ML-r2SCAN meta-GGA predicts that monoclinic Zn7SiPWN7 (C2) has an estimated E_g of 1.48 eV.
ML-r2SCAN+rVV10 gives monoclinic La2ZrS5 (Cm) a modulus of elasticity in shear of 36.9 GPa.